Rough figures, taken from calculations and perturbed at random.

In the approximate r2SCAN+rVV10 with HSE06 band edges description of LaRhO3(001) covered by InSb(110), the conduction offset (film less substrate) is -1.55 eV.
With approximate r2SCAN with hybrid band edges, the hole barrier for a film of a-Ta0.8Zr0.2O2.4 on Ga2AsP (remark: a learned potential made the glass; this method failed its lab check) is 3.16 eV.
Estimated conduction offset (film less substrate) for Pb2ZrTiO6(110) [perovskite (100)] covered by FeP2(101) (approximate r2SCAN+rVV10 with HSE06 band edges): about -0.8 eV.
Within approximate r2SCAN, the migration barrier (in all three dimensions) for diffusion of interstitial helium in 3C-SiC (q=0) comes to 1.58 eV.
Within approximate r2SCAN, the segregation energy (from the interior of Ge) for the O interstitial at the interface between Ge and the Si(111) substrate (at a coverage of 1.95 × 10¹⁴ atoms cm⁻²) comes to -1.4 eV.
Method: approximate r2SCAN; property: binding energy (positive if they attract) (N_O(+1) + N_O(+1) → N_O–N_O(+2)); structure: a substitutional nitrogen impurity at the oxygen site next to a substitutional nitrogen impurity at the oxygen site (N_{O}–N_{O}) in monoclinic HfZrO4 (Pc, No. 7, alloy with ordered site occupancy); value: about 3.00 eV.
Approximate HSE06 | a vacancy of Sn next to interstitial H in alpha-SnO (P4/nmm) | binding energy (positive if they attract) (between neutral defects) | about 2.31 eV
Going by approximate HSE06 with spin–orbit coupling, the hole barrier from the first layer into the second for the In0.1875Al0.8125Sb/InAs interface, pseudomorphic on In0.1875Al0.8125Sb(001) should be 0.14 eV.
The approximate r2SCAN+rVV10 functional places the work of separation for MgAl2Se4(0001)/AlAs(110) at about 0.4 J/m².
For the metastable transition level below conduction band (0/-1) for an oxygen vacancy next to a substitutional silicon impurity at the scandium site (V_{O}–Si_{Sc}) in bixbyite Sc2O3, the approximate HSE06 value is about 1.28 eV.
Evaluating the transition level above valence band (+1/0) for a substitutional zirconium impurity at the aluminum site next to a substitutional silicon impurity at the aluminum site (Zr_{Al}–Si_{Al}) in wurtzite AlN (P63mc, No. 186) with approximate r2SCAN gives 4.25 eV.
Within approximate HSE06, the partition energy (inside In0.5Ga0.5P less inside GaAs) for Si_Ga or Si_In at the In0.5Ga0.5P/GaAs(001) interface (at a coverage of 1.56 × 10¹⁴ atoms cm⁻²) comes to about -0.27 eV.
The energy relative to the main interface site (in place of Ga, in the fifth atomic layer of GaN) for Sc_Al or Sc_Ga at the AlN/GaN(0001) interface (at a coverage of 2.85 × 10¹⁴ atoms cm⁻²), according to approximate r2SCAN, is about 0.10 eV.
When Sn in place of Ge or Si at the interface of Si0.5Ge0.5 on Si(111) (1.95×10¹⁴ per cm²) (remark: the alloy is an ordered stand-in) is treated with approximate r2SCAN, the segregation energy (from the interior of Si0.5Ge0.5) is -0.1 eV.
